Machine-learning estimates, not calculations

{"compound": "alpha-quartz SiO2", "space_group": "P3221", "system": "complex of a Cd atom occupying a Si site and Ge in place of one Si atom", "method": "surrogate HSE06", "binding energy (positive if they attract) (Fermi level at mid-gap) [eV]": 0.02}